ML estimates for possibly hypothetical materials (not first-principles results):

Formula & Theory & Remark & Energy of formation ΔE_f [eV per atom] \\
\hline
Zr25.9Zn11.1O63 glass & ML-r²SCAN+rVV10 & a learned potential made the glass & -3.20 \\